Mn3WN4 [Pmn21] was studied in ML-DFT (r2SCAN), where its optical permittivity ε_opt equals 7.69.

Within ML-DFT (r2SCAN), neodymium carbodiimide [C2/m] is found to have a clamped-ion permittivity ε_∞ computed with the r2SCAN functional of 4.24.

Within ML-hybrid DFT (HSE06), Ra2AsI [R-3m] is found to have an optical permittivity ε_opt of 5.34.

Al2Te2S [I41md] was studied in ML-r2SCAN and r2SCAN+rVV10, where its optical permittivity ε_opt equals 5.29.

Within ML-DFT (r2SCAN), Ca2AsN3 [C2/c] is found to have an optical permittivity ε_opt of 5.17.

CsLuYSbO6 [C2] was studied in ML-r2SCAN0, where its optical permittivity ε_opt equals 2.92.

Within ML-hybrid DFT (HSE06), Ba2BiNbO6 [C2/m] is found to have an optical permittivity ε_opt of 5.07.

Within ML-DFT (r2SCAN), K2Ba3CaTc2N8 [Pmn21] is found to have a clamped-ion permittivity ε_∞ computed with the r2SCAN functional of 4.91.

Within ML-DFT (r2SCAN), RbPb2IBr4 [I4/mcm] is found to have an optical permittivity ε_opt of 4.63.

Within ML-hybrid DFT (HSE06), barium disilicate [Cm] is found to have an optical permittivity ε_opt of 2.56.

Within ML-r2SCANh, Ba3Sc2MoO9 [P-3m1] is found to have an optical permittivity ε_opt of 4.61.

Within ML-DFT (r2SCAN), CuZn2AlS4 [Pmn21] is found to have a clamped-ion permittivity ε_∞ computed with the r2SCAN functional of 5.73.